{"formula": "interface between RhSi and CdSe (10-10)", "xc": "ML-r2SCAN", "interface energy E_int [J/m2]": 1.41}
{"formula": "orthorhombic Cs₂ZnSi", "sg": "Cmcm", "xc": "ML-r2SCAN", "ion-clamped dielectric constant (r²SCAN)": 7.81}
{"formula": "monoclinic Sr₃Sc₂Ge₂O₁₀", "sg": "Cc", "xc": "ML-r2SCAN", "bulk elastic modulus [GPa]": 112}
{"formula": "melt-quenched amorphous Se₆₀Ge₂₅P₁₅", "xc": "ML-r²SCAN+rVV10", "remark": "a learned potential made the glass", "E_form [eV/atom]": -0.13}
{"formula": "monoclinic Ta₄In₇Mo₇O₁₉", "sg": "C2/c", "xc": "ML-r2SCAN", "estimated Eg [eV]": 0.00}
{"formula": "monoclinic sodium orthoniobate", "sg": "P2/c", "case": "(010) surface plane, from the bulk band edges", "xc": "ML-HSE06", "ionisation energy [eV]": 6.01}
{"formula": "BiOF (001)/cubic C (100) stack", "xc": "ML-r²SCAN+rVV10 with HSE06 band edges", "VBM of BiOF relative to C [eV]": -2.01}
{"formula": "triclinic Rb₆Y₆In₁₀Hg₃C₆O₄₂", "sg": "P-1", "xc": "ML-HSE06", "estimated Eg [eV]": 3.23}
{"formula": "cubic Pa₈Cu₇Ge₈Pt", "sg": "F-43m", "xc": "ML-r2SCAN", "formation energy [eV/atom]": -0.49}
{"formula": "Mg (10-11)/Si₂N₂O (110) contact", "xc": "ML-r²SCAN+rVV10 with HSE06 band edges", "remark": "this method failed a lab check", "electron Schottky barrier [eV]": 3.26}
{"formula": "melt-quenched amorphous Nb₂O₅-SnO₂-TiO₂-SiO₂ (23.7 mol% SnO₂, 22.2 mol% TiO₂ and 5.9 mol% SiO₂, balance Nb₂O₅)", "xc": "ML-r²SCAN with HSE06's shift", "remark": "a learned potential made the glass; this method failed a lab check", "estimated Tauc band gap [eV]": 4.10}
{"formula": "cubic Li₂NiAl", "sg": "F-43m", "case": "(100) surface plane", "xc": "ML-r2SCAN", "E_vac − EF [eV]": 3.10}
{"formula": "junction between Ca₀.₅Pb₀.₅SnO₃ and PbHfO₃, coherently strained to (001)-oriented KNb₀.₅Sb₀.₅O₃", "xc": "an ML model of a dielectric-dependent hybrid with spin–orbit coupling", "remark": "this method failed a lab check", "CBM of PbHfO₃ relative to Ca₀.₅Pb₀.₅SnO₃ [eV]": -0.27}
{"formula": "tetragonal Ti₂BeMn", "sg": "P4/mmm", "case": "(102) surface plane", "xc": "ML-r2SCAN", "E_vac − EF [eV]": 4.40}
{"formula": "tetragonal Ta₆Au₂C₃", "sg": "P4/mmm", "xc": "ML-r2SCAN", "electrical resistivity at 300 K [micro-ohm cm]": 40.5}
{"formula": "interface between W₂B and CdTe (110)", "xc": "ML-r2SCAN", "interface energy E_int [J/m2]": 2.17}
{"formula": "orthorhombic CuHg₂InS₄", "sg": "Pmn2₁", "case": "tin replacing indium, in the growth that favours it most", "xc": "ML-r²SCAN with HSE06 band edges", "remark": "further charges may be stable", "energy of defect formation with the Fermi level at the gap centre [eV]": -0.13}
{"formula": "orthorhombic La₄O₂NS₂F", "sg": "C222", "xc": "ML-r2SCAN", "formation energy [eV/atom]": -3.08}
{"formula": "Ti₃InN (100)/B₄C (010) contact", "xc": "ML-r²SCAN+rVV10 with HSE06 band edges", "remark": "this method failed a lab check", "electron Schottky barrier [eV]": 2.24}
{"formula": "monolayer PtTe₂ supported on Hf (0001)", "xc": "ML-r²SCAN+rVV10 with HSE06 band edges", "remark": "this method failed a lab check", "electron Schottky barrier [eV]": 1.01}
{"formula": "triclinic CuNiCl₄", "sg": "P-1", "xc": "ML-r²SCAN+U+rVV10", "hole effective mass mh* [m₀]": 4.3}
{"formula": "hexagonal TiZn₂", "sg": "P6₂22", "case": "(10-10) surface plane", "xc": "ML-r2SCAN", "E_vac − EF [eV]": 4.18}
{"formula": "orthorhombic lead(II) sulfide", "sg": "Cmcm", "case": "copper at an interstitial site", "xc": "an ML model of the study of a defect (r²SCAN+rVV10, against HSE06's band edges)", "remark": "further charges may be stable", "ΔEf of the defect at midgap under optimal growth conditions for its formation [eV]": 0.56}
{"formula": "junction between AlGaSb (Al content 68.75%) and InAs, coherently strained to (110)-oriented InP", "xc": "ML-HSE06 with spin–orbit coupling", "remark": "this method failed a lab check", "CBM of InAs relative to Al₀.₆₈₇₅Ga₀.₃₁₂₅Sb [eV]": -0.85}